Approximate values: calculated results with some random noise added.

For As for Si in plane 1 (site 3, with 4 Ti and 2 Si as neighbours) at a contact of amorphous Ti0.50Si0.50 on Si, sample 7, the E_seg (bulk → site) expected from approximate r²SCAN (VASP, relaxed) is about -1.27 eV.
In the approximate r2SCAN description of Ti migration by the vacancy mechanism in SnO2 (P42/mnm, rutile, on Sn's site, paired with a vacancy of Sn, charge -4), the Em (3D, upper bound) is about 3.6 eV.
For the Sn-Zn pair (Sn_In–Zn_In) in c-In2O3, we find the approximate HSE06 E_bind (neutral pair from neutral constituents, > 0 is attractive) to be 2.13 eV.
Note on substitutional As on Si site 4 (1 Ti and 4 Si neighbors) in layer 2 of the a-Ti0.33Si0.67/Si interface (sample 2): change in electron barrier height (ΔΦB,n) with approximate HSE06+SOC is about -0.30 eV.
For Ge replacing Al, Ga or In at the interface of In0.5Al0.5As grown on (001) In0.5Ga0.5As (areal density 1.44 × 10¹⁴ cm⁻²), approximate r2SCAN gives the E(In site, bulk In0.5Ga0.5As) − E(main interface site) as 0.0 eV.
The predicted relative solute energy in bulk Si0.5Ge0.5 (solute in bulk Si taken as zero) for the copper interstitial defect at the interface formed by Si0.5Ge0.5 on the (001) face of silicon (areal density 1.69 × 10¹⁴ cm⁻²) (remark: another sort of site lies lower; the alloy is an ordered stand-in), using approximate HSE06, is 0.25 eV.
Estimated Ea for diffusion for Ta-vacancy-assisted migration of Ta-site Au in Ta (Im-3m, bcc) (approximate r2SCAN): 3.67 eV.
According to approximate HSE06, the charge-state transition level (0/1-) referenced to the VBM for the Ca-Ca pair (Ca_La–Ca_La) in rhombohedral perovskite AlLaO3 equals 0.35 eV.
